Machine-learning estimates for possibly hypothetical materials (not calculations)

Q: What does ML-DFT (r2SCAN) give for the interface between Au3Ag and ZrO2, with 7 interfacial O atoms per nm² (remark: a learned potential made the glass; this method failed a lab check)?
A: The effective workfunction Φ_eff is 6.15 eV.

Q: What does ML-DFT (r2SCAN) give for the interface between crystalline OsW and Al2O3 (remark: a learned potential made the glass; this method failed a lab check)?
A: The effective workfunction Φ_eff is 4.67 eV.

Q: What does ML-DFT (r2SCAN) give for the interface between Co3W and ZrO2 (remark: a learned potential made the glass; this method failed a lab check)?
A: The effective workfunction Φ_eff is 4.30 eV.

Q: What does ML-DFT (r2SCAN) give for the interface between CoNb and HfO2 (remark: a learned potential made the glass; this method failed a lab check)?
A: The effective workfunction Φ_eff is 3.82 eV.